| formula | symmetry | system | theory | remark | result |
|---|---|---|---|---|---|
| GaInNb2Sr4O12 | Fm-3m | temperature: 300 | ML-r²SCAN | - | average LTC at room temperature excluding isotope scattering, from r2SCAN Boltzmann transport calculations 3.5 W m-1 K-1 |
| amorphous Sb11Se89 | - | - | ML-r2SCAN+rVV10 | a learned potential made the glass | volumetric mass density 4.49 g/cm^3 |
| largely disordered BeHf/a-Al2O3, with 2 interfacial O atoms per nm² | - | - | ML-r²SCAN | a learned potential made the glass; this method failed a lab check | effective work function of the metal on the dielectric 3.56 eV |
| Zn0.5Cd0.25Mg0.25S0.6875Se0.3125/Ga0.1875Al0.8125Sb interface, pseudomorphic on InP(001) | - | - | ML-HSE06+SOC | this method failed a lab check | barrier height for holes going from Zn0.5Cd0.25Mg0.25S0.6875Se0.3125 to Al0.8125Ga0.1875Sb -1.89 eV |
| trigonal CaI2 (0001)/tetragonal Ga2AsP (100) [zincblende (110)] junction | - | - | ML-r2SCAN+rVV10 with HSE06 band edges | - | barrier height for holes going from CaI2 to Ga2AsP -1.74 eV |
| Ca | Im-3m | dilute Mn solute | ML-r²SCAN | - | dissolution energy from the elemental solute 0.73 eV |
| NiAl (110)/monolayer Bi2Se3 contact | - | - | ML-r2SCAN+rVV10 | - | unrelaxed W_sep 1.56 J/m2 |
| Ag | Fm-3m | dilute Sr solute | ML-r²SCAN | - | dissolution energy from the elemental solute 0.23 eV |